Approximate values from a learned model:

ML-r²SCAN+rVV10 run on Fm-3m KCl(100) on P213 RuSi(100) (remark: this method failed a lab check) finished: work of separation = 0.61 J/m²
ML-r²SCAN+rVV10 run on Fm-3m AcH2(111) on P21/m HfSe3(001) (remark: this method failed a lab check) finished: work of separation = 1.74 J/m²